Machine-learning estimates, not calculations

## cubic TiW(111) [bcc (111)]/cubic TaIr3(100) junction
surrogate r²SCAN+rVV10 results
ideal work of separation: 5.89 J/m^2

## Rh(111)/baddeleyite-type ZrO2(001) interface
surrogate r²SCAN+rVV10 results
remark: this method failed a lab check: a work of adhesion's change between two substrates
ideal work of separation: 1.63 J/m^2